Estimated by a model fitted to DFT

We ran surrogate r²SCAN+rVV10 on hexagonal NbB2(0001)/fcc Pt(110) and found that its work of separation is 6 J/m².
When rhombohedral Ga3PO7(11-20)/cubic CdTe(110) is calculated with surrogate r²SCAN+rVV10, the work of separation is 1.2 J/m².